ZnIr2Ge [Cmcm, No. 63]
functional: ML-r²SCAN
rms Fermi velocity: 5.37 ×10⁵ m/s

AlRh5Zn4 [P4/mmm, No. 123]
functional: ML-r²SCAN
rms Fermi velocity: 7.41 ×10⁵ m/s

Rb4KHg3I12 [Im-3m, No. 229]
functional: ML-r²SCAN
rms Fermi velocity: 3.58 ×10⁵ m/s

Ta2Nb3W [Cmmm]
functional: ML-r²SCAN
rms Fermi velocity: 5.44 ×10⁵ m/s

SrLaRh2 [Pnma]
functional: ML-r²SCAN
rms Fermi velocity: 3.03 ×10⁵ m/s

Y3Sc3C3S2 [Pmc21, No. 26]
functional: ML-r²SCAN
rms Fermi velocity: 2.88 ×10⁵ m/s

PaCo3B2 [P6/mmm, No. 191]
functional: ML-r²SCAN
rms Fermi velocity: 3.91 ×10⁵ m/s

Ba3Ti2As10Pd3 [P-31m]
functional: ML-r²SCAN
rms Fermi velocity: 3.97 ×10⁵ m/s

Ag6InGa12 [R-3m, No. 166]
functional: ML-r²SCAN
rms Fermi velocity: 7.85 ×10⁵ m/s

Sr4MnGe3 [Pmm2]
functional: ML-r²SCAN
rms Fermi velocity: 3.08 ×10⁵ m/s

SrTi2Ge [Pnma, No. 62]
functional: ML-r²SCAN
rms Fermi velocity: 1.91 ×10⁵ m/s

Co2Ge7Sb21Mo2 [R3m, No. 160]
functional: ML-r²SCAN
rms Fermi velocity: 3.17 ×10⁵ m/s

CaAgGa2 [Pnma, No. 62]
functional: ML-r²SCAN
rms Fermi velocity: 5.95 ×10⁵ m/s

Zr4RuSi4 [C2/m, No. 12]
functional: ML-r²SCAN
rms Fermi velocity: 3.05 ×10⁵ m/s

ThScMnCoSi2 [P3m1]
functional: ML-r²SCAN
rms Fermi velocity: 2.13 ×10⁵ m/s

Sr6ScAl [C2/m, No. 12]
functional: ML-r2SCAN+rVV10
rms Fermi velocity: 2.39 ×10⁵ m/s